Surrogate-model predictions

Within surrogate hybrid DFT (HSE06), H_i diffusion in tetragonal SnO in P4/nmm, tetragonal (-1 charge state) is found to have a migration barrier of 0.57 eV.
Within ML-hybrid DFT (HSE06), Mo migration by the vacancy mechanism in CaF2 in Fm-3m (fluorite-type, on Ca's site, paired with a vacancy of Ca, charge -2) is found to have a migration barrier of 2.49 eV.
Within ML-predicted hybrid DFT (HSE06), migration of the Nb_Si–Vac_Si pair in 4H-SiC in P63mc, hexagonal (-1 charge state) is found to have a migration barrier of 4.68 eV.
Within ML-hybrid DFT (HSE06), Co migration by the interstitial mechanism in GeO2 in P3121 (α-quartz, charge +1) is found to have a migration barrier of 0.31 eV.
Within estimated hybrid DFT (HSE06), migration of the Cr_Ge–Vac_Ge pair in diamond-cubic Ge in Fd-3m, cubic (+3 charge state) is found to have a migration barrier of 1.48 eV.
Fe_i diffusion in rhombohedral LaAlO3 in R-3c, rhombohedral (neutral) was studied in surrogate DFT (r2SCAN), where its migration barrier equals 0.95 eV.
C migration by the vacancy mechanism in Si in Fd-3m (diamond-cubic, on Si's site, paired with a vacancy of Si, charge 0) was studied in estimated DFT (r2SCAN), where its migration barrier equals 2.67 eV.
N migration by the interstitial mechanism in SrTiO3 in I4/mcm (tetragonal, charge -3) was studied in ML-DFT (r2SCAN), where its migration barrier equals 1.64 eV.
Within estimated hybrid DFT (HSE06), P_i diffusion in bulk 2H-WSe2 in P63/mmc, hexagonal (+1 charge state) is found to have a migration barrier of 1.1 eV.
Zr_i diffusion in zinc-blende AlAs in F-43m, cubic (+1 charge state) was studied in ML-estimated hybrid DFT (HSE06), where its migration barrier equals 2.24 eV.
Within ML-estimated DFT (r2SCAN), migration of the Ta_Ga–Vac_Ga pair in β-Ga2O3 in C2/m, monoclinic (-2 charge state) is found to have a migration barrier of 2.42 eV.
B_i diffusion in β-Si3N4 in P63/m, hexagonal (neutral) was studied in ML-estimated hybrid DFT (HSE06), where its migration barrier equals 1.1 eV.